Machine-learning estimates, not calculations

According to ML-r2SCAN+rVV10, a film of rhombohedral InF₃(10-14) on TiO₂(101) [I4₁/amd] has an interface separation energy of 1.5 J m-2.
At the ML-r2SCAN+rVV10 level, Pm-3m Pd3Sn(100) on F-43m InP(100) (remark: this method failed a lab check: work of separation) shows an interface separation energy of 3.2 J m-2.